## Zn₂MnHfO₆ (zinc manganese hafnium oxide) in C2/m, #12, at 300 K
ML-r2SCAN+U results
isotopically pure lattice thermal conductivity: 5 W/m-K

## Cu(100)/MgTe(101̄0) interface
ML-r2SCAN+rVV10 with HSE06 band edges results
remark: this method failed a lab check
Schottky barrier Φn: 1.5 eV

## Ti2TaC3 in P-3m1
ML-r2SCAN meta-GGA results
intraband plasma frequency: 5.3 eV

## junction between β-Al₀.₂₅In₀.₂₅Ga₁.₅O₃ and β-Al₁.₅Ga₀.₅O₃ grown on β-AlGaO₃(2̄01)
an ML model of a dielectric-dependent hybrid+SOC results
remark: this method failed a lab check
barrier height for electrons going from β-Al₀.₂₅In₀.₂₅Ga₁.₅O₃ to β-Al₁.₅Ga₀.₅O₃: 1.2 eV

## intermetallic Ni₆ZnIn in P4/mmm, #123
ML-r2SCAN meta-GGA results
G: 73 GPa

## junction between BaTiO₃ and AgTa₀.₅Nb₀.₅O₃ grown on LaScO₃(001)
an ML model of a dielectric-dependent hybrid+SOC results
remark: this method failed a lab check
barrier height for electrons going from BaTiO₃ to AgTa₀.₅Nb₀.₅O₃: -0.1 eV

## BePd on ZnS(110)
ML-r2SCAN with HSE06 band edges results
remark: this method failed a lab check
Schottky barrier Φn: 1.4 eV

## S₅SeSr₆ in C2/m, #12, Zn at the Sr position
ML-r2SCAN+rVV10 with HSE06 band edges results
remark: further charges may be stable
transition level ε(0/-) measured from the VBM: 3.3 eV